Surrogate-model predictions

Ni2Ge(101) (Pnma) on top of ThN(100) (Fm-3m) / surrogate r2SCAN+rVV10 / work per unit area to separate the interface into two free surfaces 2.75 J/m^2
MgSe2(110) (Pa-3) on top of CaPtO3(011) (Cmcm) / surrogate r2SCAN+rVV10 / work per unit area to separate the interface into two free surfaces 1.48 J/m^2
Zr(10-11) (P63/mmc) on top of Ti3Ge(101) (I-4) / surrogate r2SCAN+rVV10 / work per unit area to separate the interface into two free surfaces 3.56 J/m^2
CoGe(110) (C2/m) on top of Re(10-11) (P63/mmc) / surrogate r2SCAN+rVV10 / work per unit area to separate the interface into two free surfaces 4.48 J/m^2